Estimates from a network trained on simulations.

Task: estimate the ML-r2SCAN+U result for gallium manganese oxide (Ga₂MnO₅) (space group #12).
Answer: largest sphere-integrated spin magnetic moment 2.60 μ_B

Q: What does ML-r2SCAN+rVV10 give for rubidium gadolinium selenide (RbGdSe₂) (space group #166)?
A: The largest sphere-integrated spin magnetic moment is 7.04 μ_B.

Task: estimate the ML-r2SCAN+U result for Ca₃Cl₄Cr₃HfO₁₁W (space group #14).
Answer: largest sphere-integrated spin magnetic moment 2.63 μ_B

Task: estimate the ML-r²SCAN result for ordered Mg₀.₅Zn₁₉.₅Ti₃Co (space group #35).
Answer: largest sphere-integrated spin magnetic moment 1.24 μ_B